Estimates, from a fitted model

# ML-estimated band gap [eV]
KSbHf2S6: 1.84
TmBiTe2O9 [Pnma]: 3.15
CeBiPd3S2Cl8: 1.62
Tm0.48Al0.33AsPb1.52S5: 1.81
Eu3CS: 0.61
LiInSSe: 3.08
Na2BaCr2O8: 2.53
Ga6SbP5: 1.81
GaSiAgS0.12Se3.88: 2.61
Mg0.36Zn0.64SiN2: 4.76
CaNdYO4: 5.31
In0.8Ga0.2BiSe: 0.42
Zn0.94In0.06S: 3.43
Li2SrGeTe4: 1.16
fergusonite ErNbO4: 4.92
TiW2O8: 3.44
LiTaWO6: 3.69
Sr2Sn2WS6O: 1.79
Cd0.97Ca0.03B4O7 [Pmn21]: 6.51
Bi2FeO6Se: 2.44
CaNd2Ge3O10: 4.96
CsAu2TeO6: 2.23
Li15TmAl3PO16: 6.81
Ga1.73Fe0.27O3: 3.38
RbCu3Sn2O6: 2.06
Sb5SiSe4: 0.79
FeSbSe3O9: 2.65
VAg(BrO4)2: 2.20
AlH9N3Cl3: 6.42
K2AgIBr2: 3.42
Ga2SnPbO6: 3.29
Lu2ScCrO6: 3.16